{"compound": "amorphous Si₀.₇₁Al₀.₂₆B₀.₀₃O₁.₂₈N₀.₃₈", "method": "ML-r2SCAN+rVV10", "remark": "a learned potential made the glass", "formation energy [eV/atom]": -2.49}
{"compound": "hexagonal Ca₃SrO", "space_group": "P6₃/mmc", "method": "ML-hybrid DFT (HSE06)", "estimated band gap [eV]": 0.00}